These calculated values have been blurred a little, so none is exact.

[approximate HSE06 with spin–orbit coupling] The hole barrier from the first layer into the second for the interface of Si$_{1-x}$Ge$_{x}$ (x = 0.375) with Si grown on Si$_{0.25}$Ge$_{0.75}$(001) is about 0.1 eV.
Density functional theory with approximate r2SCAN+rVV10 with HSE06 band edges puts the electron barrier from the lower sheet into the upper for monolayer GeH stacked on monolayer SnS at -0.3 eV.
Question: For Cu on Ga's site next to Ga on As's site in zinc-blende GaAs (F-43m) (remark: Cu_Ga–Ga_As can rearrange into a lower defect), what is the metastable transition level below conduction band (+1/0) in approximate HSE06? Answer: 1.1 eV.
Within the approximate r²SCAN approximation, the lowest energy found relative to the nearest pair (charge -1, 4.6 Å apart) for the ($\mathrm{Nb_{W}}$ + $\mathrm{O_{S}}$) complex in tungstenite (WS$_{2}$) (P6$_{3}$/mmc) takes the value about 0.3 eV.
